# Surrogate-model predictions for possibly hypothetical materials

[ML-r²SCAN+rVV10 with HSE06 band edges] Rh(111) on Ca-ended CaSnO3(010) (orthorhombic perovskite structure): Schottky barrier height for electrons = 0.89 eV